A fitted model's guesses (not first-principles results)

ML-HSE06 + SOC predicts that In0.125Ga0.875As0.125Sb0.875/Al0.375Ga0.625Sb on In0.1875Al0.8125Sb(001) (remark: this method failed a lab check) has a ΔE_v (In0.125Ga0.875As0.125Sb0.875 relative to Al0.375Ga0.625Sb) of 0.16 eV.
ML-HSE06 + SOC gives the junction between Zn0.75Mg0.25S0.4375Te0.5625 and GaSb0.875As0.125 grown on InAs(001) (remark: this method failed a lab check) a ΔE_v (Zn0.75Mg0.25S0.4375Te0.5625 relative to GaAs0.125Sb0.875) of -1.06 eV.
ML-HSE06 + SOC gives the junction between AlSb0.375As0.625 and GaP grown on InP(001) (remark: this method failed a lab check) a ΔE_v (AlAs0.625Sb0.375 relative to GaP) of -0.04 eV.
ML-HSE06 + SOC predicts that the junction between Ga0.75In0.25N and In0.25Al0.125Ga0.625N grown on GaN(0001) (remark: this method failed a lab check) has a ΔE_v (In0.25Ga0.75N relative to In0.25Al0.125Ga0.625N) of 0.10 eV.